Approximate values: calculated results with some random noise added.

The value we adopt for the approximate HSE transition level below conduction band (0/-1) of substitutional nitrogen on the oxygen site in bixbyite Y2O3 is 3.1 eV.
In this work, the transition level below conduction band (+1/0) for a zirconium vacancy in tetragonal ZrSiO4 (#141) (remark: the host may rearrange around v_Zr(+1); a lower state of v_Zr(+1) may be missing; the host may rearrange around v_Zr(0)) at the approximate HSE level is about 5.0 eV.
The approximate HSE number for the transition level below conduction band (+2/+1) of the complex formed by antimony at a substitutional site and selenium at a substitutional site in diamond cubic Si is about 0.73 eV.
We consider the complex formed by substitutional germanium on the yttrium site and an oxygen vacancy in cubic Y2O3 (#206), for which the approximate HSE transition level below conduction band (-1/-2) is 0.88 eV.
Within the approximate HSE approximation, the transition level below conduction band (0/-1) for Al on Hf's site next to F on O's site in HfZrO4 (Pc, an ordered alloy) takes the value -0.4 eV.
For the transition level below conduction band (-2/-3) for the complex formed by substitutional boron on the beryllium site and substitutional fluorine on the oxygen site in wurtzite BeO (#186) (remark: B_Be–F_O(-3) can rearrange into a lower defect; B_Be–F_O can rearrange into a lower defect), the approximate HSE value is 1.0 eV.
For reference, the approximate HSE transition level below conduction band (0/-1) for Si on Zr's site next to Y on Zr's site in monoclinic ZrO2 (P21/c) is 4.67 eV.
In the approximate HSE description of C on O's site next to Y on Zr's site in HfZrO4 (Pc, an ordered alloy), the transition level below conduction band (-1/-2) is 2.38 eV.
System: La on Zr's site next to W on Hf's site in HfZrO4 (Pc, an ordered alloy); functional: approximate HSE; transition level below conduction band (-1/-2): 0.61 eV.
For Ge on Si's site next to interstitial C in 4H-SiC (P63mc), the approximate HSE transition level below conduction band (+2/+1) is about 2.13 eV.
For the complex formed by substitutional calcium on the hafnium site and substitutional lanthanum on the hafnium site in monoclinic HfO2 (remark: the host may rearrange around Ca_Hf–La_Hf(-1)), the transition level below conduction band (-1/-3) expected from approximate HSE is about 3.57 eV.
Density functional theory with approximate HSE puts the transition level below conduction band (-2/-3) for the complex formed by substitutional carbon on the oxygen site and substitutional zinc on the aluminum site in α-Al2O3 (#167) (remark: C_O–Zn_Al(-2) is lower with its parts further apart; C_O–Zn_Al(-3) has rearranged away from the named sites) at about 2.6 eV.
As for Al on Sn's site next to Ta on Sn's site in rutile SnO2 (P42/mnm), the transition level below conduction band (+1/0) with approximate HSE comes out at about 2.85 eV.
This section concerns N on O's site next to N on O's site in ZrSiO4 (I41/amd), whose transition level below conduction band (0/-2) in approximate HSE is 3.0 eV.
For substitutional tantalum on the hafnium site in monoclinic HfZrO4 (#7, compositionally ordered alloy), we find the approximate HSE transition level below conduction band (+1/0) to be about 0.92 eV.
